Learned estimates of DFT results for materials that may not exist (not first-principles results)

compound & symmetry & functional & remark & result \\
\hline
Hf$_2$NbGe$_6$ & #21 & ML-r2SCAN & - & plasma frequency ω$_p$ 4.44 eV \\
glassy Hf$_{0.65}$W$_{0.35}$O$_{2.35}$ & - & ML-r²SCAN+rVV10 & a learned potential made the glass & formation energy per atom -3.09 eV/atom \\
Cu(111) deposited on V$_3$Ge(100), fit 2 & - & ML-r²SCAN+rVV10 & this method failed a lab check & work per unit area to separate the interface into two free surfaces 3.32 J m-2 \\
Zn5Cu16Ru4Rh15 & P3 & ML-r2SCAN & - & plasma frequency ω$_p$ 3.14 eV \\